Machine-learning estimates, not calculations

crystal  theory  remark  ideal work of separation [J m-2]
I4/mcm Mo5Ge3 (110) on top of Pbcn Rh2O3 (001)  estimated r²SCAN+rVV10  this method failed a lab check: work of separation  4
C2/m Ni3Sn4 (001) on top of Fm-3m PbTe (100)  estimated r²SCAN+rVV10  this method failed a lab check: work of separation  0.9
CuPd (110) in contact with Cu2O (111)  estimated r²SCAN+rVV10  this method failed a lab check: a work of adhesion's change between two substrates  2.2
Pm-3m ScRh3 (100) on top of C2/m Sc2Si2O7 (110)  estimated r²SCAN+rVV10  this method failed a lab check: work of separation  1.5